Within ML-r²SCAN with HSE06 band edges, a magnesium-on-gallium substitution (Mg(Ga)) in stannite CuZn₂GaS₄ (remark: further charges may be stable) is found to have a transition level above valence band (0/-1) of 0.2 eV.

Within ML-r²SCAN+rVV10, La₅In₂Bi₂ in Cmce is found to have an estimated band gap of 0.0 eV.

A neutral vacant oxygen site (Va(O)) in CdCaMnO₄ in Cmc2₁ (under oxygen-rich conditions) was studied in ML-r²SCAN, where its defect formation energy equals 2.6 eV.

The (0001) surface of RbPt₃In₅Ga in R3̄m was studied in ML-r²SCAN+rVV10, where its work function equals 2.0 eV.

Nb₂Pd₃Se₈ in Pbam was studied in ML-r²SCAN+rVV10, where its shear modulus equals 20 GPa.

Within ML-HSE, a nitrogen-on-tellurium substitution (N(Te)) in Zn₂TeS in P3m1 (remark: further charges may be stable) is found to have a transition level above valence band (0/-1) of 0.1 eV.

Within ML-r²SCAN+rVV10, the (105) surface of HfPd5Pb2 in I4/mmm is found to have a work function of 4.3 eV.

Ba₄SbN₄ in C2 was studied in ML-r²SCAN+rVV10, where its bulk modulus equals 42 GPa.

Within ML-r²SCAN, the (001) surface of Y₂MgCoC in P4/mmm is found to have a surface energy of 1.4 J/m².

Within ML-r²SCAN, RhPtAs in P6̄2m is found to have an energy of formation of -0.3 eV per atom.

the Hf(0001)–single-layer WSSe (S side down) interface was studied in ML-r²SCAN+rVV10, where its unrelaxed work of separation equals 2.7 J/m².

Within ML-r²SCAN, AlLu deposited on amorphous HfO₂ (remark: a learned potential made the glass; this method failed a lab check) is found to have an effective work function of 3.3 eV.

Within ML-r²SCAN+rVV10, the (211) surface of NaF₂ in I4₁/a is found to have a surface energy of 0.4 J/m².

Fm-3m NbN(100) on R3m InSe(0001) was studied in ML-r²SCAN+rVV10 with HSE06 band edges (remark: this method failed a lab check), where its electron barrier equals -0.2 eV.

Within ML-r²SCAN+rVV10 with HSE06 band edges, RuSb₂(101) on top of In₂Ge₂O₇(010) is found to have a valence offset (film less substrate) of 3.3 eV.

CaCs₂ZrF₈ in I4̄ was studied in ML-r²SCAN (remark: without LO-TO splitting), where its top optical phonon equals 514 cm⁻¹.

Within ML-r²SCAN+rVV10, ScOF in Pmmn (remark: without LO-TO splitting) is found to have a top optical phonon of 646 cm⁻¹.

Sr₂TiO₄(001) on top of Sr₂Si(001) was studied in ML-r²SCAN+rVV10 with HSE06 band edges, where its valence offset (film less substrate) equals -3.5 eV.

A dilute Pt solute in Au in Fm-3m was studied in ML-r²SCAN, where its heat of solution from its element equals 0.0 eV.

ZrAl₃ on a CdS(0001) substrate was studied in ML-r²SCAN with HSE06 band edges (remark: this method failed a lab check), where its electron barrier equals -0.3 eV.

Sodium at an interstitial site (Naᵢ) in CdGeAs₂ (cadmium germanium arsenide) in I4̄2d (at the defect's most favorable μ limit) was studied in ML-r²SCAN+rVV10 with HSE06 band edges (remark: further charges may be stable), where its formation energy with Fermi level in mid gap equals 0.9 eV.

BaNaLuS2O9 in P-1 (at 300 K) was studied in ML-r²SCAN, where its isotopically pure lattice thermal conductivity equals 1.1 W/(m K).

Cmcm ZrGe2(010) on I4/m CsAgO(110) was studied in ML-r²SCAN+rVV10 (remark: this method failed a lab check), where its work of separation equals 1.3 J/m².

Within ML-r²SCAN+rVV10, averaged at 300 K, K3ScV2Se8 in P-3m1 is found to have a mean hole mass of 0.9 mₑ.

Within ML-r²SCAN, SnGeSe2 in R3m is found to have a mean lattice thermal conductivity with one isotope of each element at 300 K by the Boltzmann equation in r2SCAN of 1.5 W/(m K).

Within ML-r²SCAN, CrAu₃Ga₂ in Pbcn is found to have a shear modulus of 30 GPa.

Within ML-r²SCAN, the (101̄7) surface of AlBO₃ (aluminum orthoborate) in R3̄c (from the bulk band edges) is found to have an ionization potential of 8.5 eV.

ZrMn₄Al₅V₂Au₂ in C2/m was studied in ML-r²SCAN, where its resistivity at 300 K equals 68 μΩ cm.

the junction between InₓAl₁₋ₓAs (x = 0.6875) and CdS₁₋ₓSeₓ (x = 0.375), pseudomorphic on GaSb(001) was studied in ML-HSE06+SOC (remark: this method failed a lab check), where its hole barrier from the first layer into the second equals 0.9 eV.

Within ML-r²SCAN+rVV10, the (011̄1) surface of Ni₂Sb in P3̄m1 is found to have a work function of 4.6 eV.

Ta₂Nb₂WAu₃ in P3̄1m was studied in ML-r²SCAN, where its energy of formation equals -0.1 eV per atom.

Within ML-r²SCAN and PBEsol+U, FeCr₂S₄ (iron chromium sulfide) in P1̄ is found to have a static permittivity of 20.